crystal, space group, system, method, remark, result
junction between InxAl1−xSb (x = 0.3125) and Zn0.125Mg0.875S0.75Te0.25 on a (110) GaSb substrate, -, -, ML-HSE06 + spin-orbit coupling, this method failed a lab check, valence band offset of In0.3125Al0.6875Sb with respect to Zn0.125Mg0.875S0.75Te0.25 1.69 eV
"BAs(100) (F-43m) contacted by HoHg(111) (Pm-3m), fit 2", -, -, ML-r²SCAN+rVV10 with HSE06 band edges, this method failed a lab check; 4f levels left out, Schottky barrier to the conduction band 1.33 eV
ML SnSe in contact with Al(111), -, -, ML-r²SCAN+rVV10 with HSE06 band edges, this method failed a lab check, Schottky barrier to the conduction band 0.62 eV
In0.6875Ga0.3125As0.75Sb0.25/Al0.625Ga0.375As0.5625Sb0.4375 on GaAs0.5625Sb0.4375(001), -, -, ML-HSE06 + spin-orbit coupling, this method failed a lab check, valence band offset of In0.6875Ga0.3125As0.75Sb0.25 with respect to Al0.625Ga0.375As0.5625Sb0.4375 0.32 eV
TaNi2Ru, I4/mmm, (114) surface, ML-DFT (r2SCAN), -, WF 4.62 eV
SrGeB2O6, "R-3, #148", -, ML-r²SCAN+rVV10, -, enthalpy of formation -2.66 eV per atom
Zr2Ti2N3, "C2/m, #12", (201) surface, ML-DFT (r2SCAN), -, γ_surf 2.02 J m⁻²
AlNi3, "C2/c, #15", -, ML-DFT (r2SCAN), -, estimated band-gap energy 0.00 eV
Pd2RbCs3I4Cl8, "I4/mmm, #139", -, ML-hybrid DFT (HSE06), -, estimated band-gap energy 1.10 eV
CuCaF5, "C2/c, #15", -, ML-DFT (r2SCAN), -, enthalpy of formation -2.76 eV per atom
ThLi4Se4, "C2/m, #12", -, ML-r²SCAN+rVV10, -, electron effective mass m* 1.12 mₑ
KTlCl4, Pnna, "(001) surface, from the bulk band edges", ML-r²SCAN+rVV10, -, valence band maximum below the vacuum level 8.02 eV
Au2ZnSiN4, "Pmn21, #31", (010) surface, an ML model of the study of adsorption in HSE06+D4 (starting from r²SCAN's structures), -, ΔE_H* (HSE06+D4) -0.87 eV
Ir7S, "P-6m2, #187", -, ML-DFT (r2SCAN), -, enthalpy of formation 0.11 eV per atom
TaW2, I4/mcm, "Ta migration by the vacancy mechanism, path: the easiest", ML-r²SCAN on a learned potential's paths, -, diffusion barrier 1.70 eV
ML MoTe2 in contact with Au(110), -, -, ML-r²SCAN+rVV10, -, work of separation without relaxation 0.91 J m⁻²
junction between ZnxCd1−xSe (x = 0.5625) and AlxGa1−xSb (x = 0.125) on a (001) InAs substrate, -, -, ML-HSE06 + spin-orbit coupling, this method failed a lab check, conduction band offset of Al0.125Ga0.875Sb with respect to Zn0.5625Cd0.4375Se 0.56 eV
ML α-In2Se3 (tetrahedral In down) in contact with Ga(010), -, -, ML-r²SCAN+rVV10 with HSE06 band edges, this method failed a lab check, Schottky barrier to the conduction band 0.32 eV
amorphous Zn55Al26In19 oxide, -, -, ML-r²SCAN+rVV10, a learned potential made the glass, formation energy relative to the pure elements -2.07 eV per atom
a-Dy0.7La0.3O1.5 in contact with GaN, -, -, ML-r²SCAN with hybrid band edges, a learned potential made the glass; this method failed a lab check; 4f levels left out, CBO (Dy0.7La0.3O1.5 minus GaN) 1.45 eV
K6Li4Si5Hg5O20, I-4, -, ML-hybrid DFT (HSE06), -, high-frequency dielectric constant ε∞ 3.03
Au(001)/VB(101) (CrB type), -, -, ML-r²SCAN+rVV10, this method failed a lab check, W_sep 2.95 J m⁻²
BeTe(110) covered by Sc3CoC4, -, -, ML-DFT (r2SCAN), -, areal energy density of the interface -0.09 J m⁻²
Bi2Ca, "C2/m, #12", -, ML-r²SCAN+rVV10, -, incompressibility 37.1 GPa